Machine-learning estimates, not calculations

| Compound | Theory | Remark | Work of separation [J/m²] |
|---|---|---|---|
| cubic Co2MnSn(111) on a monoclinic AlNbO4(001) substrate | estimated r2SCAN+rVV10 | this method failed a lab check: work of separation | 1.21 |
| Fm-3m PbTe(110) on P213 FeSi(100) | estimated r2SCAN+rVV10 | - | 1.52 |
| cubic CsPbF3(100) on a cubic RuSi(100) substrate | estimated r2SCAN+rVV10 | - | 0.89 |
| tetragonal AcOBr(001) on a cubic PbSe(100) substrate | estimated r2SCAN+rVV10 | - | 0.43 |
| hexagonal ZrB2(10-11) on an orthorhombic FeB(001) substrate | estimated r2SCAN+rVV10 | - | 3.65 |
| tetragonal ZrO2(100) on an orthorhombic RuSb2(110) substrate | estimated r2SCAN+rVV10 | - | 0.79 |
| tetragonal TiAl3(101) on a rhombohedral NiS(02-21) substrate | estimated r2SCAN+rVV10 | - | 3.16 |
| Zn(0001) in contact with Pb-terminated tetragonal perovskite-type PbTiO3(100) | estimated r2SCAN+rVV10 | this method failed a lab check: a work of adhesion's change between two substrates | 0.5 |
| tetragonal ScPO4(110) on an orthorhombic SiS2(100) substrate | estimated r2SCAN+rVV10 | - | 0.15 |
| La(111) on TaN-ended Ta2N(10−11) (ε-Fe2N structure) | estimated r2SCAN+rVV10 | this method has passed no lab check, and failed one on pairs that react | 2.69 |
| Ba(110) in contact with SiO2(101) (α-cristobalite type) | estimated r2SCAN+rVV10 | this method failed a lab check: a work of adhesion's change between two substrates | 0.35 |
| orthorhombic HfSi2(021) on a cubic YbIn(110) substrate | estimated r2SCAN+rVV10 | - | 2.24 |
| trigonal CaMg2N2(0001) on a cubic LiCl(100) substrate | estimated r2SCAN+rVV10 | - | 0.36 |
| I4/mmm Pt2Si(112) on Cmce CoGe2(201) | estimated r2SCAN+rVV10 | - | 2.6 |
| Pm-3n V3Sb(110) on Pbcn V2C(010) | estimated r2SCAN+rVV10 | - | 6.1 |
| orthorhombic Zn2SnO4(010) [spinel (110)] on a tetragonal CuAlTe2(110) substrate | estimated r2SCAN+rVV10 | - | 1.56 |
| trigonal MgCl2(0001) on a hexagonal LiO(10-10) substrate | estimated r2SCAN+rVV10 | - | 0.15 |
| cubic NdPt2(111) on a cubic Pt(110) substrate | estimated r2SCAN+rVV10 | - | 4.69 |
| Pm-3n W(110) on Im-3m Ta(110) | estimated r2SCAN+rVV10 | - | 5.16 |
| tetragonal CoPt(100) on a cubic CuAu3(111) substrate | estimated r2SCAN+rVV10 | - | 3.12 |
| cubic Cu3Au(111) on an orthorhombic IrGe(101) substrate | estimated r2SCAN+rVV10 | - | 2.8 |
| hexagonal ZrB2(11-20) on a monoclinic LuNbO4(010) substrate | estimated r2SCAN+rVV10 | this method failed a lab check: work of separation | 1.49 |
| cubic ScPt(110) on a trigonal CdAs2O6(10-12) substrate | estimated r2SCAN+rVV10 | this method failed a lab check: work of separation | 3.04 |
| cubic SmRh(100) on a trigonal Ti3O(10-11) substrate | estimated r2SCAN+rVV10 | - | 4.59 |